{"formula": "Ru5Ir4", "sg": "I4/mmm", "xc": "ML-r²SCAN", "minimum Drude plasma frequency over polarization directions [eV]": 7.91}